Output of a DFT surrogate for possibly hypothetical materials.

Calculations on intermetallic Pt2Fe3Sn (space group P63/mmc) with ML-r2SCAN meta-GGA yield a shear modulus of 44.9 GPa.
Calculations on Zr3Ti on amorphous ZrO2 with 7 O/nm² between them with ML-r2SCAN meta-GGA (remark: a learned potential made the glass; this method failed a lab check) yield an effective work function of the metal on the dielectric of 3.58 eV.